Machine-learning estimates, not calculations

| Crystal | Theory | Remark | Work of separation [J/m²] |
|---|---|---|---|
| P6<sub>3</sub>/m Si<sub>3</sub>N<sub>4</sub>(10-10) on a R-3c AlF<sub>3</sub>(11-20) substrate | ML-predicted r2SCAN+rVV10 | - | 0.75 |
| Pm-3m YMg(110) on a P4<sub>2</sub>/mnm SnO<sub>2</sub>(110) substrate | ML-predicted r2SCAN+rVV10 | this method failed a lab check: work of separation | 3.47 |